Estimates, from a fitted model

For each compound: ML-estimated fundamental band gap [eV]; ML-estimated thermal conductivity κ [W/m·K]
Ba₈In₁₀B₁₂O₄₁ | 3.67 3.18
Cs3Tb2Cl9 | 6.51 0.69
CsGe₂S₄ | 2.99 1.16
Cu₂O₀.₆N₀.₄ | 1.90 3.95
H₃Al₀.₂₅B₀.₇₅ | 7.48 4.95
Nd₂MnCuO₆ | 1.11 2.57
Sn0.5Ge0.5O2 | 3.98 36.9
Zn0.75Hg0.25S | 2.41 2.18
TlAl₀.₉₇Ga₀.₀₃Te₂ | 1.29 0.55
Pr₃Ga(SO)₃ (P-1, no. 2) | 2.51 2.15
Bi₁₃Se₁₇Ir₃ | 0.29 0.77
InP0.1Sb0.9 | 0.20 5.01
Sr₂LuTaO₆ | 4.67 2.91
Pb₀.₀₃Ba₂.₉₇Fe₂O₅ | 1.49 2.11
Hg7.5P3.2As0.8Cl6 | 2.08 0.55
BiSOs | 0.59 6.3